Machine-learning estimates, not calculations

Within ML-estimated HSE06, the V_Hf defect directly beside the N_O substitutional defect in HfO2 (Pca21) is found to have a fixed-charge binding energy for N_O(-1) + v_Hf(-2) → N_O–v_Hf(-3) of 1.45 eV. Al on Si's site next to Zr on C's site in 4H-SiC was studied in ML-estimated HSE06 (remark: shallow levels aren't counted), where its transition level for +2/+1 relative to the VBM equals 0.42 eV.